Ta3NbC2As2(10-10) (P3m1)
functional: ML-r2SCAN
surface energy: 1.9 J/m^2

YRuGe2 (P21/m), (100) surface
functional: ML-r2SCAN
surface energy: 1.2 J/m^2

TiPt7Si2 (I4/mmm), (103) surface
functional: ML-r2SCAN
surface energy: 1.9 J/m^2

CaCdSe2(210) (I41/amd)
functional: ML-r2SCAN
surface energy: 0.4 J/m^2

NdCr2C2(112) (P4/mbm)
functional: ML-r2SCAN
surface energy: 1.6 J/m^2

Na2SrO2(010) (Ibam)
functional: ML-r2SCAN
surface energy: 0.5 J/m^2

Ag3TaS4(101) (Pmn21)
functional: ML-r2SCAN+rVV10
surface energy: 0.3 J/m^2

Er2FeB3 (P63/mmc), (10-12) surface
functional: ML-r2SCAN
surface energy: 1.7 J/m^2

In3Si(001) (C2/m)
functional: ML-r2SCAN
surface energy: 0.3 J/m^2

Na2AlO(BO3) (Pna21), (120) facet
functional: ML-r2SCAN
surface energy: 1.0 J/m^2

In2SiO5 (P21/c), (100) surface
functional: ML-r2SCAN
surface energy: 0.9 J/m^2

Ti3Sb3Sc2(11-23) (R-3m)
functional: ML-r2SCAN
surface energy: 1.1 J/m^2